Estimated by a model fitted to DFT

compound; space group; system; functional; remark; result
monoclinic HfO2; -; single Hf vacancy with La occupying one Hf site as its nearest neighbour; ML-estimated HSE06; -; binding energy (positive if they attract) (La_Hf(-1) + v_Hf(0) → La_Hf–v_Hf(-1)) 0.97 eV
4H-SiC; -; complex of Ga substituting for Si and a N_i interstitial; ML-HSE06; -; binding energy (Fermi level at mid-gap) 0.25 eV
zinc-blende GaAs; -; Br_As + V_As complex in charge state -1; ML-HSE06; -; migration barrier 2.61 eV
wurtzite ZnO; -; Ag_Zn-Ta_Zn complex; ML-HSE06; -; binding energy (attraction positive) for Ag_Zn(-1) + Ta_Zn(+3) → Ag_Zn–Ta_Zn(+2) 1.5 eV
wurtzite AlN; -; As substituting for N paired with substitutional Sn on the Al sublattice; ML-HSE06; -; complex binding energy, As_N(+1) + Sn_Al(+1) → As_N–Sn_Al(+2) -0.42 eV
HfZrO4; Pc; complex of Al at a site normally held by Hf and one Sr atom in place of a host Hf atom at nearest-neighbour separation, an ordered alloy; ML-estimated HSE06; shallow levels aren't counted; thermodynamic -1/-3 level above the valence band 1.85 eV
alpha-Al2O3; R-3c; Nb_Al substitutional defect as a nearest neighbour of Be at a site normally held by Al; ML-estimated HSE06; shallow levels aren't counted; ε(-2/-3) − E_V 8.1 eV
wurtzite GaN; -; strontium replacing a gallium atom next to a beryllium atom at an interstitial site; ML-HSE06; -; binding energy (positive if they attract) (between neutral defects) 4.1 eV
silicon; -; Ag on Si's site next to interstitial K; ML-HSE06; -; energy gain upon Ag_Si(-2) + K_i(+1) → Ag_Si–K_i(-1) 1.15 eV
monoclinic ZrO2; -; complex of Ca on the Zr site and interstitial Na; surrogate HSE06; -; binding energy (positive if they attract) (Fermi level at the conduction band's bottom) 0.51 eV
diamond-cubic Ge; Fd-3m; Ag on Ge's site next to C on Ge's site; ML-HSE06; shallow levels aren't counted; transition level above valence band (0/-1) 0.13 eV
cuprite Cu2O; -; Mo replacing a Cu atom paired with interstitial Ni; ML-HSE06; -; neutral-state association energy 0.27 eV
α-quartz SiO2; -; Na interstitial beside a vacant Si site; estimated HSE06; -; binding energy for all-neutral constituents 5.52 eV